# A fitted model's guesses

According to ML-r2SCAN+rVV10, the PrOI (001)/TiC (100) interface has a shortest interatomic distance across the interface of 3.38 angstrom.
According to ML-r2SCAN+U, MnCrO4 [Cmcm] has a largest phonon band gap of 280 cm⁻¹.
According to ML-DFT-r2SCAN, MoMn2P12 [C2/c] has an estimated dE_g/d ln V of -0.14 eV.
At the ML-DFT-r2SCAN level, CsLi$_2$CuF$_7$ [Cm, No. 8] shows a normal-incidence reflectivity from ε$_∞$ of 0.087.
According to ML-r2SCAN+rVV10, SrGa$_2$Se$_2$S$_2$ [P$\bar{1}$, No. 2] has a stiffness coefficient c$_{66}$ of 22.7 GPa.
At the ML-r2SCAN+rVV10 level, Na$_2$ZnTeS [P3m1, No. 156] shows a vibrational Helmholtz free energy at 50 K of 26.8 meV/atom.
According to ML-DFT-r2SCAN, Sc$_4$Ti$_5$Al$_3$In$_4$Ga$_{16}$ [P1, No. 1] has a universal anisotropy of 0.153.
At the ML-r2SCAN+rVV10 level, Cs$_2$Bi$_{14}$Se$_{15}$O$_7$ [Pccm, No. 49] (absolute temperature 300 K) shows a lattice contribution to the thermal diffusivity of 0.40 mm²/s.
At the ML-DFT-r2SCAN level, MgRu$_2$O$_5$ [Pmn2$_1$, No. 31] shows a dip reflectivity R$_{dip}$ of 21.4 %.
According to ML-DFT-r2SCAN, ScTaAu [P4/nmm, No. 129] has a volume-normalized absorption cross section of a small nanosphere in water (400–700 nm) of 14.2 μm²/μm³.
According to ML-DFT-r2SCAN, ZrGe$_7$ [Pmma, No. 51] has a density of states at the Fermi level of 0.175 per eV per atom.
At the ML-r2SCAN+rVV10 shifted to the HSE06 gap level, Cs3TlW2S8 [Pc] shows an ideal PCE at 0.5 μm absorber thickness (direct transitions only) of 5.9 %.